Predictions of a model fitted to DFT (not simulated directly)

When amorphous GeAsS (atomic ratio Ge:As:S = 28:18:54) is calculated with ML-r2SCAN+D3 (remark: a learned potential made the glass), the formation energy is -0.2 eV/atom.
We ran ML-DFT (r2SCAN) on amorphous Si49Al26Sr25 oxide (remark: a learned potential made the glass) and found that its formation energy is -3.1 eV/atom.
We ran ML-DFT (r2SCAN) on amorphous Si27.6Al5.2Mg2.1O65.1 (remark: a learned potential made the glass) and found that its formation energy is -2.9 eV/atom.
We ran ML-DFT (r2SCAN) on amorphous Si61Y27Sc12 oxide (remark: a learned potential made the glass) and found that its formation energy is -3.2 eV/atom.
When amorphous Si70Ta30 oxynitride with 6% N is calculated with ML-DFT (r2SCAN) (remark: a learned potential made the glass), the formation energy is -2.8 eV/atom.
When amorphous SiAsTeSe (atomic ratio Si:As:Te:Se = 17:20:55:8) is calculated with ML-r2SCAN+D3 (remark: a learned potential made the glass), the formation energy is 0.0 eV/atom.
When amorphous Si–Y–Ta–O–N (24.2 at.% Si, 11.3 at.% Y, 2.3 at.% Ta, 44.8 at.% O and 17.4 at.% N) is calculated with ML-DFT (r2SCAN) (remark: a learned potential made the glass), the formation energy is -2.6 eV/atom.
When amorphous Si–Mg–La–Ti–O–N (17.5 at.% Si, 14.1 at.% Mg, 7.9 at.% La, 2.1 at.% Ti, 45 at.% O and 13.4 at.% N) is calculated with ML-DFT (r2SCAN) (remark: a learned potential made the glass), the formation energy is -2.7 eV/atom.